Machine-learning estimates for possibly hypothetical materials:

ML-DFT-r2SCAN gives BMnO3 (space group Pnma, orthorhombic) a net spin moment of 0.786 μB per atom.
ML-DFT-r2SCAN gives Y2Fe2Sn3 (space group C2/m, monoclinic) a spectral reflectance R(λ) at 650 nm of 50.2 %.
ML-r²SCAN+rVV10 gives B9H14O5 (space group P21, monoclinic) an estimated minimum direct band gap of 4.86 eV.
ML-DFT-r2SCAN predicts that SrCa3Si4 (space group Pmm2) has a lowest Drude plasma frequency of 1.66 eV.